Surrogate-model predictions

| compound | symmetry | system | theory | remark | result |
|---|---|---|---|---|---|
| 3C-SiC | F-43m | C on Si's site next to Sc on C's site | ML-predicted HSE06 | - | binding energy (positive if they attract) (Fermi level at the valence band's top) 2.46 eV |
| diamond cubic Si | Fd-3m | vacancy of Si next to interstitial Ni | ML-estimated HSE06 | shallow levels aren't counted | transition level above valence band (0/-1) 0.57 eV |
| o-HfO2 | Pca2_1 | Sr-Be pair (Sr_Hf–Be_Hf) | ML-predicted HSE06 | shallow levels aren't counted | transition level above valence band (0/-2) 1.4 eV |
| ordered zinc-blende In0.5Ga0.5As | - | B interstitial migration, charge state +3 | surrogate r2SCAN | - | migration barrier 1.16 eV |